Task: estimate the ML-r2SCAN+rVV10 result for amorphous Si0.58La0.42O1.608N0.121 (remark: a learned potential made the glass).
Answer: modulus of elasticity 80 GPa

Q: What does ML-r2SCAN+rVV10 give for amorphous Si16Te71Se13 (remark: a learned potential made the glass)?
A: The modulus of elasticity is 16.6 GPa.

Q: What does ML-r2SCAN+rVV10 give for amorphous Ga16Ge8Te76 (remark: a learned potential made the glass)?
A: The modulus of elasticity is 22.0 GPa.

Task: estimate the ML-r2SCAN+rVV10 result for amorphous (SnO2)0.59(ZnO)0.21(ZrO2)0.2 (remark: a learned potential made the glass).
Answer: modulus of elasticity 124 GPa

Task: estimate the ML-r2SCAN+rVV10 result for amorphous Al77H23 (ρ = 2.153 g/cm³) (remark: a learned potential made the glass).
Answer: modulus of elasticity 90 GPa

Task: estimate the ML-r2SCAN+rVV10 result for amorphous (In2O3)0.312(SnO2)0.611(Ga2O3)0.076 (remark: a learned potential made the glass).
Answer: modulus of elasticity 118 GPa

Task: estimate the ML-r2SCAN+rVV10 result for amorphous Al0.74Y0.26O0.913N0.391 (remark: a learned potential made the glass).
Answer: modulus of elasticity 148 GPa

Task: estimate the ML-r2SCAN result for Sc51Mo33W9Co7 glass (remark: a learned potential made the glass; the modulus is about 15% above a fully relaxed glass's).
Answer: modulus of elasticity 75 GPa

Q: What does ML-r2SCAN+rVV10 give for amorphous Hf58Sr31Ga7Al4 oxide (remark: a learned potential made the glass)?
A: The modulus of elasticity is 101 GPa.

Task: estimate the ML-r2SCAN+rVV10 result for amorphous Te57Al43 oxynitride with 25% N (remark: a learned potential made the glass).
Answer: modulus of elasticity 76 GPa

Q: What does ML-r2SCAN+rVV10 give for amorphous (HfO2)0.573(Al2O3)0.124(BaO)0.213(TeO2)0.09 (remark: a learned potential made the glass)?
A: The modulus of elasticity is 94 GPa.

Q: What does ML-r2SCAN+rVV10 give for amorphous Si45H55 at 1.538 g/cm³ (remark: a learned potential made the glass)?
A: The modulus of elasticity is 29.8 GPa.

Q: What does ML-r2SCAN give for W63Co20Y17 glass (remark: a learned potential made the glass; the modulus is about 15% above a fully relaxed glass's)?
A: The modulus of elasticity is 126 GPa.

Task: estimate the ML-r2SCAN+rVV10 result for amorphous Ge23Te23Se36S18 (remark: a learned potential made the glass).
Answer: modulus of elasticity 15.5 GPa

Q: What does ML-r2SCAN+rVV10 give for amorphous Sn66Si34 oxynitride with 50% N (remark: a learned potential made the glass)?
A: The modulus of elasticity is 110 GPa.

Q: What does ML-r2SCAN+rVV10 give for amorphous (Ta2O5)0.709(SiO2)0.291 (remark: a learned potential made the glass)?
A: The modulus of elasticity is 86 GPa.